Rough figures, taken from calculations and perturbed at random

When the C-C pair (C_{O}–C_{O}) in monoclinic hafnium oxide is calculated with approximate HSE06 hybrid DFT (remark: a level of C_O–C_O may be missing), the pairing energy ((C_{O}–C_{O})⁰ from C_{O}⁻¹ + C_{O}⁺¹, energy cost of separating the pair) is 4.98 eV.